{"compound": "Y2Ni7Zn3", "space_group": "P2/m", "method": "ML-r2SCAN", "bare plasma frequency ω_pl [eV]": 3.63}
{"compound": "NiLa2Ca", "space_group": "P4/mmm", "method": "ML-r2SCAN", "bare plasma frequency ω_pl [eV]": 3.34}
{"compound": "RuMnNdSrO6", "space_group": "P21", "method": "ML-r2SCAN+U", "bare plasma frequency ω_pl [eV]": 0.90}
{"compound": "Ga2Ce6C3Br3", "space_group": "P2/m", "method": "ML-r2SCAN", "bare plasma frequency ω_pl [eV]": 1.10}